Estimates from a network trained on simulations for possibly hypothetical materials.

With ML-r²SCAN+rVV10, we obtain for SrF2 [Pnma] (at 300 K) a monoisotopic lattice thermal conductivity of 2.86 W m⁻¹ K⁻¹.

Calculations on Cs2PbAg [P-42c] (temperature: 300) with ML-r²SCAN yield an isotope-pure κ$_{ph}$ at room temperature, averaged over directions (BTE, r2SCAN) of 0.261 W m⁻¹ K⁻¹.

Calculations on trigonal ordered TbAs$_{2.5}$P$_{2.5}$ [P3] (T = 300 K) with ML-r²SCAN yield a monoisotopic lattice thermal conductivity of 2.56 W m⁻¹ K⁻¹.

Calculations on orthorhombic MgSn$_{2}$O$_{5}$ [Cmcm] (T = 300 K) with ML-r²SCAN yield a monoisotopic lattice thermal conductivity of 10.5 W m⁻¹ K⁻¹.

With ML-r²SCAN, we obtain for cubic Rb$_{2}$KScH$_{6}$ [Fm-3m] an isotope-pure κ$_{ph}$ at room temperature, averaged over directions (BTE, r2SCAN) of 3.3 W m⁻¹ K⁻¹.

With ML-r²SCAN, we obtain for tetragonal MgSi$_{2}$O$_{6}$ [P4$_{2}$/mnm] (T = 300 K) a monoisotopic lattice thermal conductivity of 30.2 W m⁻¹ K⁻¹.

Calculations on monoclinic Cu$_{3}$TiO$_{4}$ [P2/m] (T = 300 K) with ML-r²SCAN+U yield a monoisotopic lattice thermal conductivity of 6.3 W m⁻¹ K⁻¹.

With ML-r²SCAN, we obtain for Y6NO5F11 [P21/c] (at 300 K) a monoisotopic lattice thermal conductivity of 2.15 W m⁻¹ K⁻¹.

Calculations on tetragonal ScIn$_{2}$N$_{3}$ [I4/mmm] (temperature: 300) with ML-r²SCAN yield an isotope-pure κ$_{ph}$ at room temperature, averaged over directions (BTE, r2SCAN) of 13.7 W m⁻¹ K⁻¹.

Calculations on trigonal Sb$_{3}$As$_{2}$Se$_{7}$ [P31m] (temperature: 300) with ML-r²SCAN+rVV10 yield an isotope-pure κ$_{ph}$ at room temperature, averaged over directions (BTE, r2SCAN) of 0.83 W m⁻¹ K⁻¹.

With ML-r²SCAN+rVV10, we obtain for tetragonal ordered Cd$_{0.25}$Zn$_{0.75}$Te [I-42m] (temperature: 300) an isotope-pure κ$_{ph}$ at room temperature, averaged over directions (BTE, r2SCAN) of 7.8 W m⁻¹ K⁻¹.

Calculations on rhombohedral In$_{6}$MoO$_{12}$ [R-3] with ML-r²SCAN yield an isotope-pure κ$_{ph}$ at room temperature, averaged over directions (BTE, r2SCAN) of 2.33 W m⁻¹ K⁻¹.

With ML-r²SCAN, we obtain for BaYAgSe2O [Cmcm] (at 300 K) a monoisotopic lattice thermal conductivity of 2.00 W m⁻¹ K⁻¹.

Calculations on cubic K$_{3}$AsSe$_{3}$ [P2$_{1}$3] (T = 300 K) with ML-r²SCAN+rVV10 yield a monoisotopic lattice thermal conductivity of 0.39 W m⁻¹ K⁻¹.

With ML-r²SCAN, we obtain for tetragonal LiBa$_{3}$Pu$_{2}$O$_{9}$ [I4/mmm] (T = 300 K) a monoisotopic lattice thermal conductivity of 2.25 W m⁻¹ K⁻¹.

With ML-r²SCAN, we obtain for monoclinic calcium gallium sulfide [P2$_{1}$/c] an isotope-pure κ$_{ph}$ at room temperature, averaged over directions (BTE, r2SCAN) of 1.12 W m⁻¹ K⁻¹.

With ML-r²SCAN, we obtain for triclinic Ag$_{4}$Mo$_{5}$O$_{17}$ [P-1] an isotope-pure κ$_{ph}$ at room temperature, averaged over directions (BTE, r2SCAN) of 0.79 W m⁻¹ K⁻¹.

With ML-r²SCAN+rVV10, we obtain for tetragonal MnMgS$_{2}$ [P-4m2] (T = 300 K) a monoisotopic lattice thermal conductivity of 19.1 W m⁻¹ K⁻¹.

With ML-r²SCAN+U, we obtain for monoclinic Ni$_{2}$TiSi$_{2}$O$_{8}$ [C2/m] (T = 300 K) a monoisotopic lattice thermal conductivity of 10.8 W m⁻¹ K⁻¹.

With ML-r²SCAN+rVV10, we obtain for tetragonal RbNaTe [P4/nmm] (T = 300 K) a monoisotopic lattice thermal conductivity of 1.67 W m⁻¹ K⁻¹.

Calculations on cubic PtSiS [P2$_{1}$3] (temperature: 300) with ML-r²SCAN+rVV10 yield an isotope-pure κ$_{ph}$ at room temperature, averaged over directions (BTE, r2SCAN) of 46 W m⁻¹ K⁻¹.

With ML-r²SCAN, we obtain for CaY2O4 [Pnma] (at 300 K) a monoisotopic lattice thermal conductivity of 2.85 W m⁻¹ K⁻¹.

Calculations on SbO(AsO4) [P212121] (at 300 K) with ML-r²SCAN yield a monoisotopic lattice thermal conductivity of 6.1 W m⁻¹ K⁻¹.

Calculations on triclinic C$_{17}$H$_{15}$BrO$_{4}$ [P1] (T = 300 K) with ML-r²SCAN yield a monoisotopic lattice thermal conductivity of 1.26 W m⁻¹ K⁻¹.

Calculations on trigonal KSnS$_{3}$ [P-31m] with ML-r²SCAN+rVV10 yield an isotope-pure κ$_{ph}$ at room temperature, averaged over directions (BTE, r2SCAN) of 2.02 W m⁻¹ K⁻¹.

With ML-r²SCAN, we obtain for tetragonal strontium chloride fluoride [I-42m] (T = 300 K) a monoisotopic lattice thermal conductivity of 2.88 W m⁻¹ K⁻¹.

With ML-r²SCAN+rVV10, we obtain for orthorhombic Tb$_{2}$MgSe$_{2}$O$_{2}$ [Cmmm] (T = 300 K) a monoisotopic lattice thermal conductivity of 5.2 W m⁻¹ K⁻¹.

With ML-r²SCAN+rVV10, we obtain for Ca5MnTe6 [C2/m] (at 300 K) a monoisotopic lattice thermal conductivity of 3.23 W m⁻¹ K⁻¹.

Calculations on tetragonal Ca$_{3}$Ni$_{2}$S$_{5}$N$_{10}$ [I-4m2] (T = 300 K) with ML-r²SCAN yield a monoisotopic lattice thermal conductivity of 1.79 W m⁻¹ K⁻¹.

With ML-r²SCAN+rVV10, we obtain for Sb2TeS2 [R3m] an isotope-pure κ$_{ph}$ at room temperature, averaged over directions (BTE, r2SCAN) of 1.25 W m⁻¹ K⁻¹.

With ML-r²SCAN+U, we obtain for YCrO4F [C2/m] (at 300 K) a monoisotopic lattice thermal conductivity of 2.27 W m⁻¹ K⁻¹.

Calculations on orthorhombic Mg$_{4}$Po$_{3}$S [Pmm2] (T = 300 K) with ML-r²SCAN+rVV10 yield a monoisotopic lattice thermal conductivity of 4.1 W m⁻¹ K⁻¹.